Surrogate-model predictions

Q: What does ML-r2SCAN give for the Fe_Si-V_Si pair, q = -1 in SiC (4H)?
A: The migration barrier is 3.61 eV.

Task: estimate the ML-predicted HSE06 result for the P_O-Y_Ga pair in beta-Ga2O3.
Answer: binding energy (positive if they attract) (P_O(+1) + Y_Ga(0) → P_O–Y_Ga(+1)) -0.2 eV

Q: What does ML-estimated HSE06 give for C occupying one O site in the first coordination shell of F at a site normally held by O in tetragonal rutile SnO2?
A: The binding energy evaluated at the conduction band's bottom is 0.72 eV.

Task: estimate the ML-HSE06 result for a complex of Zn on the Si site and Zn at a Si site in α-quartz SiO2.
Answer: binding energy in the neutral charge state 2.11 eV

Q: What does surrogate HSE06 give for the Mg_La-Ni_i pair in hexagonal La2O3 (remark: shallow levels aren't counted)?
A: The transition level above valence band (+2/+1) is 1.19 eV.

Task: estimate the ML-estimated HSE06 result for In on Mg's site next to Sc on Mg's site in rock-salt MgO (remark: shallow levels aren't counted).
Answer: charge transition level (0/-1) below the conduction band minimum 0.16 eV

Q: What does ML-r2SCAN give for interstitial Lu atoms [+1] in ZrO2 in P21/c (monoclinic)?
A: The rate-limiting migration barrier is 2.28 eV.

Q: What does estimated HSE06 give for C on Ga's site next to interstitial Cl in wurtzite GaN in P63mc?
A: The charge-neutral pair binding energy is 3.02 eV.